All values below are estimates from a machine-learned model of what the named method would give, not calculations or measurements. Some random noise has been added.

Note that the ML-estimated HSE06 pair dissociation energy (energy needed to split the neutral pair into isolated neutral defects) for Sc2O3 with F on the O sublattice sitting right next to In on the Sc sublattice is about 1.3 eV.
Question: For Ag(111) deposited over 1.0e15 atoms/cm² of O on tetragonal zirconia-type ZrO2(001) (remark: not checked against measurements), what is the separation energy per unit area (after relaxation, impurity kept on the side that minimizes the energy) in ML-estimated r2SCAN? Answer: 0.45 J/m².
Entry for Se occupying one O site next to the Si monovacancy in hafnon, HfSiO4: ML-estimated HSE06 neutral-pair binding energy (positive when the pair is more stable than its separate neutral parts) = 7.2 eV.
ML-estimated HSE06 predicts the association energy (energy released on pairing, with all species neutral) for the Ca vacancy directly beside a single Pd atom replacing Ca in fluorite CaF2 to be 6.0 eV.
As for the complex formed when a single Zr interstitial joins a dopant-vacancy complex of composition Sb3V in silicon, the attachment energy (one extra neutral interstitial joining a neutral cluster, positive if bound) with ML-estimated HSE06 comes out at 2.1 eV.
For the S_O substitutional defect immediately neighbouring an extra vanadium atom between lattice sites in rutile TiO2, ML-estimated HSE06 gives the pairing energy (isolated neutral defects minus neutral pair, positive if bound) as 0.4 eV.
Method: ML-estimated HSE06; property: defect-pair binding energy; structure: the nearest-neighbour configuration of one B atom in place of a host Y atom and Sc at a site normally held by Y in Y2O3 (Ia-3) (remark: all defects neutral); value: 0.61 eV.
In ML-estimated r2SCAN+rVV10, the relaxed work of adhesion associated with a film of Au(001) on NiSi(011) (MnP structure) with an amount of Cl equivalent to 0.50 ML at the interface (remark: this method has passed no lab check, and failed one on pairs that react) is 0.44 J/m2.
In this work, the interfacial work of separation for a film of Co(0001) on Ta-ended TaN(10-11) (tungsten carbide structure) with 1/3 ML of O at the interface (remark: not checked against measurements) at the ML-estimated r2SCAN level is 1.21 J/m².
The table lists the ML-estimated r2SCAN interfacial dopant segregation energy for the ScGa3/Si(110) interface with an extra Cr atom between lattice sites (remark: an idealized interface) as -1.9 eV.
If you need the separation energy per unit area (after relaxation, impurity kept on the side that minimizes the energy) for Pd(111) in contact with ZnO(11-20) (wurtzite structure) across an interface containing O at 2.3 atoms per nm² (remark: this method failed a lab check: a work of adhesion's change between two substrates), ML-estimated r2SCAN+rVV10 gives about 1.5 J/m².
Density functional theory with ML-estimated r2SCAN puts the work of separation (relaxed, with the impurity staying on whichever surface gives the lower energy) for the Nb(110)/MoO2(010) (tugarinovite structure) interface after the addition of Ti at an areal density of 6.8 nm^-2 (remark: not checked against measurements) at about 2.2 J/m².
ML-estimated HSE06 predicts the pair stabilization energy (energy saved by combining two neutral defects into a neutral complex) for the Cl_O substitutional defect paired with substitutional Sb on the Sn site at nearest-neighbour distance in SnO2 to be -0.03 eV.
Our ML-estimated r2SCAN estimate of the interface segregation energy for P substituting for Si at the boundary between Si(001) and a film of Zn (remark: an idealized interface) is -0.5 eV.
